# Estimates from a network trained on simulations for real and hypothetical materials (not simulated directly)

We ran ML-r²SCAN+rVV10 with HSE06 band edges on a native Cl interstitial in rubidium hexachloropalladate (Rb2PdCl6) (#225) (in the growth that favours it most) (remark: further charges may be stable) and found that its formation energy with Fermi level at valence band top (charge +1) is 1.0 eV.

When vanadium incorporated on the Hf sublattice in F5HfRb (#64) (in the growth that favours it most) is calculated with ML-r²SCAN with HSE06 band edges (remark: further charges may be stable), the formation energy with Fermi level at valence band top (charge +1) is -2.4 eV.

We ran ML-r²SCAN with HSE06 band edges on Sr on Pd's site in Rb2PdF4 (P4/mmm) (in the growth that favours it most) (remark: further charges may be stable) and found that its formation energy with Fermi level at valence band top (charge +1) is 0.5 eV.

When F incorporated on the Se sublattice in CaP3Se9Sr2 (#2) (in the growth that favours it most) is calculated with ML-r²SCAN+rVV10 with HSE06 band edges (remark: further charges may be stable), the formation energy with Fermi level at valence band top (charge +1) is 0.2 eV.

When Li incorporated on the Cd sublattice in ordered Cd0.5Zn0.5Se (#122) (in the growth that favours it most) is calculated with ML-r²SCAN+rVV10 with HSE06 band edges (remark: further charges may be stable), the formation energy with Fermi level at valence band top (charge +1) is 1.4 eV.

When Cl incorporated on the O sublattice in ordered Mg0.25Cd0.75O (#215) (in the growth that favours it most) is calculated with ML-r²SCAN with HSE06 band edges (remark: further charges may be stable), the formation energy with Fermi level at valence band top (charge +1) is -1.7 eV.

When a native F interstitial in AsCaF7 (#2) (in the growth that favours it most) is calculated with ML-r²SCAN with HSE06 band edges (remark: further charges may be stable), the formation energy with Fermi level at valence band top (charge +1) is 0.8 eV.

When In incorporated on the Cd sublattice in CdSe4Si2 (#167) (in the growth that favours it most) is calculated with ML-r²SCAN+rVV10 with HSE06 band edges (remark: further charges may be stable), the formation energy with Fermi level at valence band top (charge +1) is -0.3 eV.

We ran ML-r²SCAN with HSE06 band edges on B incorporated on the Si sublattice in Al2Ca4O11Si2 (#5) (in the growth that favours it most) (remark: further charges may be stable) and found that its formation energy with Fermi level at valence band top (charge +1) is 1.2 eV.

We ran ML-r²SCAN+rVV10 with HSE06 band edges on Tm incorporated on the Sr sublattice in NSbSr3 (#194) (in the growth that favours it most) (remark: further charges may be stable) and found that its formation energy with Fermi level at valence band top (charge +1) is 0.0 eV.

We ran ML-r²SCAN with HSE06 band edges on Ga on Hg's site in Cu2HgGeS4 (Pmn21) (in the growth that favours it most) (remark: further charges may be stable) and found that its formation energy with Fermi level at valence band top (charge +1) is -0.1 eV.

We ran ML-r²SCAN with HSE06 band edges on a Ge vacancy in Ca6Cs2Ge4O15 (#13) (in the growth that favours it most) (remark: further charges may be stable) and found that its formation energy with Fermi level at valence band top (charge +1) is 2.3 eV.

We ran ML-r²SCAN+rVV10 with HSE06 band edges on a H interstitial defect in cadmium diarsenide (CdAs2) (#98) (in the growth that favours it most) (remark: further charges may be stable) and found that its formation energy with Fermi level at valence band top (charge +1) is 0.7 eV.

When O on F's site in MgAu2F8 (P21/c) (in the growth that favours it most) is calculated with ML-r²SCAN with HSE06 band edges (remark: further charges may be stable), the formation energy with Fermi level at valence band top (charge +1) is 1.4 eV.

When an Ag-on-In antisite defect in ordered AgIn0.5Ga0.5S2 (#82) (in the growth that favours it most) is calculated with ML-r²SCAN with HSE06 band edges (remark: further charges may be stable), the formation energy with Fermi level at valence band top (charge +1) is 1.2 eV.

When F incorporated on the Se sublattice in RhSbSe (#198) (in the growth that favours it most) is calculated with ML-r²SCAN with HSE06 band edges (remark: further charges may be stable), the formation energy with Fermi level at valence band top (charge +1) is 0.8 eV.

We ran ML-r²SCAN with HSE06 band edges on C incorporated on the O sublattice in ErNaO2 (#15) (in the growth that favours it most) (remark: further charges may be stable) and found that its formation energy with Fermi level at valence band top (charge +1) is 1.7 eV.

When Si incorporated on the B sublattice in dolomite-type B2MgO6Sn (in the growth that favours it most) is calculated with ML-r²SCAN with HSE06 band edges (remark: further charges may be stable), the formation energy with Fermi level at valence band top (charge +1) is -1.2 eV.

We ran ML-r²SCAN with HSE06 band edges on Mg on Cu's site in CuNiSbS3 (P212121) (in the growth that favours it most) (remark: further charges may be stable) and found that its formation energy with Fermi level at valence band top (charge +1) is 0.0 eV.

We ran ML-r²SCAN with HSE06 band edges on Rh on W's site in Cd2MgWO6 (P21/c) (in the growth that favours it most) (remark: further charges may be stable) and found that its formation energy with Fermi level at valence band top (charge +1) is 1.9 eV.

When Al incorporated on the Mg sublattice in As2MgSr2 (#36) (in the growth that favours it most) is calculated with ML-r²SCAN+rVV10 with HSE06 band edges (remark: further charges may be stable), the formation energy with Fermi level at valence band top (charge +1) is -0.7 eV.

When Sr vacancy in Ca2SrTeO6 (R-3) (in the growth that favours it most) is calculated with ML-r²SCAN with HSE06 band edges (remark: further charges may be stable), the formation energy with Fermi level at valence band top (charge +1) is 2.7 eV.

We ran ML-r²SCAN with HSE06 band edges on a H interstitial defect in Ag2EuS4Si (#23) (in the growth that favours it most) (remark: further charges may be stable) and found that its formation energy with Fermi level at valence band top (charge +1) is 1.0 eV.

When Li incorporated on the Ca sublattice in CaP2SrZn (#36) (in the growth that favours it most) is calculated with ML-r²SCAN with HSE06 band edges (remark: further charges may be stable), the formation energy with Fermi level at valence band top (charge +1) is 1.8 eV.

When Br incorporated on the Se sublattice in Cd2HgSe3 (#9) (in the growth that favours it most) is calculated with ML-r²SCAN+rVV10 with HSE06 band edges (remark: further charges may be stable), the formation energy with Fermi level at valence band top (charge +1) is -0.5 eV.

When P on Si's site in SiC (F-43m) (in the growth that favours it most) is calculated with ML-r²SCAN with HSE06 band edges (remark: further charges may be stable), the formation energy with Fermi level at valence band top (charge +1) is -1.4 eV.

When Nb on La's site in YLaTe3 (P63cm) (in the growth that favours it most) is calculated with ML-r²SCAN with HSE06 band edges (remark: further charges may be stable), the formation energy with Fermi level at valence band top (charge +1) is 1.1 eV.

We ran ML-r²SCAN with HSE06 band edges on a H interstitial defect in pyrochlore lutetium stannate (in the growth that favours it most) (remark: further charges may be stable) and found that its formation energy with Fermi level at valence band top (charge +1) is -1.5 eV.

When Br incorporated on the Se sublattice in germanium diselenide (GeSe2) (#14) (in the growth that favours it most) is calculated with ML-r²SCAN+rVV10 with HSE06 band edges (remark: further charges may be stable), the formation energy with Fermi level at valence band top (charge +1) is -0.1 eV.

We ran ML-r²SCAN with HSE06 band edges on Ca on Al's site in Al2Ge2O7 (C2/c) (in the growth that favours it most) (remark: further charges may be stable) and found that its formation energy with Fermi level at valence band top (charge +1) is 2.6 eV.

We ran ML-r²SCAN+rVV10 with HSE06 band edges on a Ti vacancy in barium orthotitanate (Ba2TiO4) (#11) (in the growth that favours it most) (remark: further charges may be stable) and found that its formation energy with Fermi level at valence band top (charge +1) is 1.5 eV.

We ran ML-r²SCAN with HSE06 band edges on Cr incorporated on the Cu sublattice in Cu2La2O5 (#84) (in the growth that favours it most) (remark: further charges may be stable) and found that its formation energy with Fermi level at valence band top (charge +1) is 0.5 eV.